According to ML-r2SCAN+rVV10, rhombohedral ZrS4 in R-3, rhombohedral has a constant-volume specific heat (Cv, 298 K) of 0.496 J g⁻¹ K⁻¹.

At the ML-r2SCAN meta-GGA level, orthorhombic Sr2CaWN4 in Pmn21, orthorhombic shows a constant-volume specific heat (Cv, 298 K) of 0.346 J g⁻¹ K⁻¹.

According to ML-r2SCAN+rVV10, Ca2MgBiBa in C2 has a constant-volume specific heat (Cv, 298 K) of 0.269 J g⁻¹ K⁻¹.

At the ML-r2SCAN meta-GGA level, tetragonal Cu6MnWSe8 in P-4m2, tetragonal shows a constant-volume specific heat (Cv, 298 K) of 0.303 J g⁻¹ K⁻¹.

According to ML-r2SCAN+rVV10, monoclinic AgAlTeSe in Cc, monoclinic has a constant-volume specific heat (Cv, 298 K) of 0.273 J g⁻¹ K⁻¹.

According to ML-r2SCAN meta-GGA, tetragonal Y2Cu2Cl2SeBr in P4mm, tetragonal has a constant-volume specific heat (Cv, 298 K) of 0.362 J g⁻¹ K⁻¹.

According to ML-r2SCAN+rVV10, monoclinic EuAl2F8 in P2/c, monoclinic has a constant-volume specific heat (Cv, 298 K) of 0.599 J g⁻¹ K⁻¹.

At the ML-r2SCAN meta-GGA level, monoclinic La6Pa2Si2NiS19 in C2/m, monoclinic shows a constant-volume specific heat (Cv, 298 K) of 0.339 J g⁻¹ K⁻¹.

According to ML-r2SCAN meta-GGA, orthorhombic BaLaSbO5 in Pna21, orthorhombic has a constant-volume specific heat (Cv, 298 K) of 0.341 J g⁻¹ K⁻¹.

According to ML-r2SCAN meta-GGA, monoclinic LiSrBS3 in P21/c, monoclinic has a constant-volume specific heat (Cv, 298 K) of 0.624 J g⁻¹ K⁻¹.

At the ML-r2SCAN+rVV10 level, tetragonal Mg5Se3S2 in I4/mmm, tetragonal shows a constant-volume specific heat (Cv, 298 K) of 0.544 J g⁻¹ K⁻¹.

According to ML-r2SCAN+U, BaMo3O8 in P21/m has a constant-volume specific heat (Cv, 298 K) of 0.410 J g⁻¹ K⁻¹.

According to ML-r2SCAN meta-GGA, CaScSi3O8(OH) in P-1 has a constant-volume specific heat (Cv, 298 K) of 0.743 J g⁻¹ K⁻¹.

At the ML-r2SCAN meta-GGA level, orthorhombic CaTm2O4 in Pnma, orthorhombic shows a constant-volume specific heat (Cv, 298 K) of 0.327 J g⁻¹ K⁻¹.

According to ML-r2SCAN+rVV10, trigonal Mg4Al3GaTe3Se6S in P-3m1, trigonal has a constant-volume specific heat (Cv, 298 K) of 0.365 J g⁻¹ K⁻¹.

According to ML-r2SCAN meta-GGA, rhombohedral GaAl3(BO3)4 in R32, rhombohedral has a constant-volume specific heat (Cv, 298 K) of 0.742 J g⁻¹ K⁻¹.